Task: estimate the ML-r2SCAN+rVV10 result for Y12Sc8As10P5S5 [P4/nmm].
Answer: energy of formation -1.90 eV per atom